Rough figures, taken from calculations and perturbed at random.

Here the migration barrier height along [0 0 1] for S migration by the interstitial mechanism in HfSiO4 (I41/amd, zircon-type, charge +2) is given by approximate HSE06 hybrid DFT as 1.7 eV.
Going by approximate HSE06+SOC, the conduction band offset ΔEc (positive if lower in In0.625Al0.375As0.75P0.25) for In0.625Al0.375As0.75P0.25/InAs0.0625P0.9375 on In0.4375Al0.5625As(001) should be -0.08 eV.
As for Ag migration by the interstitial mechanism in ZnS (F-43m, zinc-blende, charge +1), the ΔEm for 3D migration with approximate r2SCAN meta-GGA comes out at about 0.04 eV.
The approximate r2SCAN meta-GGA E(solute at interface) − E(solute in bulk GaN) for Sc replacing Al or Ga at the interface of AlN grown on GaN(0001) (0.71×10¹⁴/cm²) is about -0.28 eV.
